According to ML-HSE06+SOC, an Al$_{0.125}$Ga$_{0.875}$Sb/In$_{0.875}$Al$_{0.125}$As$_{0.9375}$Sb$_{0.0625}$ heterostructure on a (001) GaSb substrate (remark: this method failed a lab check) has a hole barrier from the first layer into the second of 0.50 eV. According to ML-GW (G0W0@r2SCAN), YAgW2O8 (space group C2/m) has an estimated band gap of 4.74 eV. At the ML-HSE06+SOC level, an In$_{0.3125}$Al$_{0.125}$Ga$_{0.5625}$P/In$_{0.375}$Ga$_{0.625}$As heterostructure on a (001) InP substrate (remark: this method failed a lab check) shows an electron barrier from the first layer into the second of -0.61 eV. According to ML-DFT (r2SCAN), Cu$_{7}$Nb (space group Pmmm) has a formation energy of 0.07 eV per atom.